Machine-learning estimates, not calculations

| Compound | Functional | Remark | Work of separation [J/m²] |
|---|---|---|---|
| Fd-3m NdMg2(110) on Pm-3m CsAu(110) | ML-estimated r²SCAN+rVV10 | this method failed a lab check: work of separation | 1.08 |
| hexagonal tungsten carbide (10-11) deposited on orthorhombic thorium diselenide (101) | ML-estimated r²SCAN+rVV10 | this method failed a lab check: work of separation | 2.18 |